Properties predicted by machine learning for real and hypothetical materials:

| formula | space group | system | functional | E_f [eV] |
|---|---|---|---|---|
| ZrNiSn (zirconium nickel stannide) | F-43m | neutral zirconium vacancy defect, Zr-rich | ML-r²SCAN | 5.18 |